Wherever a method is named below, the value is a machine-learned estimate of what it would give, not a calculation or measurement. Some random noise has been added.

This section concerns interstitial Ni in the interfacial region of WNi4/Si(111) (remark: an idealized interface), whose segregation energy per atom (most stable interface position minus a position inside the semiconductor) in ML-r2SCAN is -1.7 eV.
Based on ML-r2SCAN, the dopant segregation energy (best interface site relative to the semiconductor interior, negative if the interface is preferred) for Be substituting for Si at the buried interface of ScSi-covered Si(111) (remark: an idealized interface) is estimated at -1.6 eV.
ML-r2SCAN segregation energy (negative when the best interface site is more stable than a site inside the semiconductor) for substitutional Sb located at the Ge(111)/PtGa2 boundary (remark: an idealized interface): -1.50 eV.
Going by ML-r2SCAN, the segregation energy per dopant atom for a substitutional N atom at the interface of Er3Si5 (AlB2 type with ordered vacancies) on Ge(110) (remark: an idealized interface) should be about -2.6 eV.
Here the interface segregation energy (lowest-energy interface site minus semiconductor bulk site) for the F interstitial at the boundary between Si(001) and a film of amorphous Ta0.6Si0.4O2.3 (remark: an idealized interface; a learned potential made the glass) is given by ML-r2SCAN as -1.6 eV.
The predicted dopant segregation energy (best interface site relative to the semiconductor interior, negative if the interface is preferred) for an extra Pt atom between lattice sites sitting between the ZrH (relaxed from COD 1540981) film and the Si(110) surface (remark: an idealized interface), using ML-r2SCAN, is -2.18 eV.
For an interstitial Cr atom at the interface that Ge(111) forms with Hf5Si3 (remark: an idealized interface), the dopant segregation energy (positive if the dopant prefers the semiconductor interior to every interface site) at the ML-r2SCAN level of theory is about -2.9 eV.
ML-r2SCAN | Bi on the Ge sublattice placed at the amorphous Ga2O3-on-Ge(001) interface (remark: an idealized interface; a learned potential made the glass) | segregation energy (final minus initial energy as the dopant leaves the semiconductor interior for the best interface site) | -0.59 eV
Density functional theory with ML-r2SCAN puts the segregation energy (minimum dopant energy over interface sites minus its energy within the semiconductor) for an extra Al atom between lattice sites at the interface of Si(001) with an overlayer of Ni3Sn4 (relaxed from COD 2106093) (remark: an idealized interface) at -2.2 eV.
The ML-r2SCAN best-site segregation energy for the Al_i defect in the interfacial region of ScRh3/Si(001) (remark: an idealized interface) is -2.72 eV.
ML-r2SCAN bulk-to-interface transfer energy (dopant energy at the best interface site minus that in the semiconductor) for interstitial Zr at the boundary between Si(110) and a film of CoSi (remark: an idealized interface): -3.4 eV.
Result for the Co_i defect at the boundary between Ge(110) and a film of Lu3Si5 (AlB2 type with ordered vacancies) (remark: an idealized interface), ML-r2SCAN level, segregation energy (dopant energy at the best interface site minus that inside the semiconductor): -2.05 eV.
We report the ML-r2SCAN minimum segregation energy (interface minus semiconductor interior, at the most favourable site) for one Mn atom in an interstitial position at the plane of contact between amorphous Sc2O3 and Si3Ge(001) (remark: an idealized interface; a learned potential made the glass) as about -0.41 eV.
According to ML-r2SCAN, the best-site segregation energy (interface minus semiconductor interior) for substitutional Mg at the junction of Li and Ge(111) (remark: an idealized interface) equals about -1.2 eV.
At the ML-r2SCAN level, the bulk-to-interface transfer energy (dopant energy at the best interface site minus that in the semiconductor) for one Ru atom in an interstitial position at the interface of Si(111) with an overlayer of Mo8P5 (remark: an idealized interface) is -1.8 eV.
The segregation energy for an interstitial Ta atom at the buried interface of amorphous Al2Hf2O7-covered Si(001) (remark: an idealized interface; a learned potential made the glass), according to ML-r2SCAN, is about -0.2 eV.
